Machine-learning estimates, not calculations

Crystal, Method, Remark, Work of separation [J/m²]
Sb(0001) on HfSiO4(101) (zircon structure), ML-predicted r2SCAN+rVV10, this method failed a lab check: a work of adhesion's change between two substrates, 0.4
Mo3Ge(110) [Pm-3n] on a Na(100) [Im-3m] substrate, ML-predicted r2SCAN+rVV10, -, 1.6
ZrB2(11-20) [P6/mmm] on a TbHg(100) [Pm-3m] substrate, ML-predicted r2SCAN+rVV10, -, 3.3
P63/mcm Ti5Si3(10-10) on Cmcm Gd3NbO7(100), ML-predicted r2SCAN+rVV10, this method failed a lab check: work of separation, 2.3
Sr3BiN(110) [Pm-3m] on a GeTe(110) [Fm-3m] substrate, ML-predicted r2SCAN+rVV10, -, 0.8
W(110) [Im-3m] on a ScGe(010) [Cmcm] substrate, ML-predicted r2SCAN+rVV10, -, 3.2
Au(100) [Fm-3m] on a Pd4S(100) [P-42_1c] substrate, ML-predicted r2SCAN+rVV10, -, 2.8
LiCl(100) [Fm-3m] on a HfZrO4(001) [P2_1] [ferroelectric hafnia (100)] substrate, ML-predicted r2SCAN+rVV10, -, 1.1
Ti2N(111) (anti-rutile structure)–Sn(100) interface, ML-predicted r2SCAN+rVV10, "this method has passed no lab check, and failed one on pairs that react", 2
ZrH2(101) [I4/mmm] on an AgAlSe2(103) [I-42d] substrate, ML-predicted r2SCAN+rVV10, this method failed a lab check: work of separation, 1.4
Cmcm Hf3AlN(010) on I41md TaAs(001), ML-predicted r2SCAN+rVV10, -, 4.7
Bi(0001) on C-ended Ti3AlC(001) (antiperovskite structure), ML-predicted r2SCAN+rVV10, "this method has passed no lab check, and failed one on pairs that react", 1.6
Cmcm TiSi2(021) on Fm-3m NaCl(110), ML-predicted r2SCAN+rVV10, this method failed a lab check: work of separation, 0.3
ScB2(10-11) [P6/mmm] on a CoGa3(001) [P4_2/mnm] substrate, ML-predicted r2SCAN+rVV10, -, 3
Os(0001) on Sr-ended SrZrO3(010) (orthorhombic perovskite structure), ML-predicted r2SCAN+rVV10, this method failed a lab check: a work of adhesion's change between two substrates, 1
Im-3m Cs(111) on Fm-3m VN(100), ML-predicted r2SCAN+rVV10, -, 0.5